All values below are estimates from a machine-learned model of what the named method would give, not calculations or measurements. Some random noise has been added.

We consider the H_O-Nb_N complex in disilicon dinitride oxide (Si₂N₂O) (Cmc2₁), for which the ML-predicted HSE06 association energy for neutral defects (positive if bound) is about 0.63 eV.
According to ML-predicted HSE06, the association energy (neutral defects, positive if bound) for Fe_Hf-H_O in o-HfO₂ (Pca2₁, No. 29) equals 0.94 eV.
In this work, the complex binding energy (energy released on pairing) for neutral defects for the Br_C–F_i complex in 4H-carborundum (#186) at the ML-predicted HSE06 level is 3.2 eV.
Using ML-predicted HSE06, we find that the pair binding energy (neutral defects, energy released on pairing) for a substitutional manganese impurity at the germanium site next to a substitutional oxygen impurity at the germanium site in zincblende SiGe (atomically ordered alloy) is 1.06 eV.
For the interstitial detachment energy (cost of moving the added interstitial far from the cluster, all species neutral) of the vacancy-centred AlV cluster in diamond cubic Si after capturing an extra Ta atom between lattice sites, ML-predicted HSE06 yields about 2.5 eV.
For the segregation energy (best interface site versus semiconductor bulk, negative values favour pile-up) of the O_i defect in the interfacial region of TaB2 (AlB2 type)/Si(001) (remark: an idealized interface), ML-predicted r2SCAN yields about -0.4 eV.
With ML-predicted r2SCAN+rVV10, the interfacial work of separation for Re(0001)/Ta-terminated CuAl2-structured Ta2B(001) with Cl at a dose of 1.3e15 cm^-2 between film and substrate (remark: this method has passed no lab check, and failed one on pairs that react) is 1.4 J/m^2.
With ML-predicted r2SCAN+rVV10, the separation energy per unit area (after relaxation, impurity kept on the side that minimizes the energy) for the interface between Tl(0001) and sinoite-structured Si2N2O(110) containing F at 3.0 atoms per nm² (remark: this method failed its lab check) is 1.6 J/m^2.
Within the ML-predicted r2SCAN+rVV10 approximation, the relaxed separation work for Ta(110) on Mn5Si3-structured Ti5Si3(10-10) with 4.0 N atoms per square nanometre trapped beneath the film (remark: this method has passed no lab check, and failed one on pairs that react) takes the value about 4.2 J/m^2.
According to ML-predicted r2SCAN+rVV10, the relaxed separation work (lower of the values for leaving the impurity on the film or on the substrate) for RuAl(110) on rhombohedral perovskite-structured LaAlO3(10-14) with N at an areal density of 7.4 nm^-2 between them (remark: this method failed a lab check: a work of adhesion's change between two substrates) equals 2.03 J/m^2.
The ML-predicted HSE06 functional places the incremental interstitial binding energy for an extra W atom between lattice sites trapped by the Zn3V cluster in diamond-cubic Ge (Fd-3m) (remark: all defects neutral) at 2.92 eV.
The ML-predicted r2SCAN segregation energy (minimum dopant energy over interface sites minus its energy within the semiconductor) for an interface between PdIn and Ge(001) containing an extra Hf atom between lattice sites (remark: an idealized interface) is -3.0 eV.
The segregation energy per dopant atom for substitutional C on the Si site at the interface that Si(111) forms with Nb6C5 (remark: an idealized interface), according to ML-predicted r2SCAN, is -1.2 eV.
